{"formula": "niobium-tin/zinc oxide (10-10) metal-semiconductor junction", "xc": "ML-r²SCAN with HSE06 band edges", "remark": "this method failed a lab check", "electron barrier height [eV]": -0.10}
{"formula": "hafnium trialuminide/InGaAs2(110) metal-semiconductor junction", "xc": "ML-r²SCAN with HSE06 band edges", "remark": "this method failed a lab check", "electron barrier height [eV]": -0.15}